Neural-network predictions for real and hypothetical materials (not first-principles results)

ML-r²SCAN+rVV10 run on ML BiOBr/Nb(110) finished: unrelaxed work of separation W_sep = 0.72 J/m²
ML-r²SCAN+rVV10 run on monolayer WS2 on Fe(100) finished: unrelaxed work of separation W_sep = 1.12 J/m²
ML-r²SCAN+rVV10 run on monolayer MoSSe (Se side down) on PtTe finished: unrelaxed work of separation W_sep = 0.34 J/m²
ML-r²SCAN+rVV10 run on monolayer arsenene on Ag(111) finished: unrelaxed work of separation W_sep = 0.83 J/m²
ML-r²SCAN+rVV10 run on monolayer α-In2Se3 (octahedral In down) on Os(10-10) finished: unrelaxed work of separation W_sep = 3.94 J/m²
ML-r²SCAN+rVV10 run on ML BiOCl/TiSe₂ finished: unrelaxed work of separation W_sep = 0.22 J/m²
ML-r²SCAN+rVV10 run on ML MoS₂/Pt(110) finished: unrelaxed work of separation W_sep = 1.75 J/m²
ML-r²SCAN+rVV10 run on ML BiOBr/Ir(110) finished: unrelaxed work of separation W_sep = 0.76 J/m²
ML-r²SCAN+rVV10 run on ML BiOI/graphite finished: unrelaxed work of separation W_sep = 0.26 J/m²
ML-r²SCAN+rVV10 run on ML BiOI/Au(110) finished: unrelaxed work of separation W_sep = 0.52 J/m²
ML-r²SCAN+rVV10 run on ML Sb₂Te₃/As(011̄2) finished: unrelaxed work of separation W_sep = 0.35 J/m²
ML-r²SCAN+rVV10 run on ML BiOI/NbSe₂ finished: unrelaxed work of separation W_sep = 0.24 J/m²
ML-r²SCAN+rVV10 run on ML GaS/Nb(110) finished: unrelaxed work of separation W_sep = 4.65 J/m²
ML-r²SCAN+rVV10 run on ML PbI₂/Ir(111) finished: unrelaxed work of separation W_sep = 0.45 J/m²
ML-r²SCAN+rVV10 run on ML SnSe/Ta₂Se finished: unrelaxed work of separation W_sep = 0.38 J/m²
ML-r²SCAN+rVV10 run on ML Bi₂Te₃/Pt(110) finished: unrelaxed work of separation W_sep = 2.72 J/m²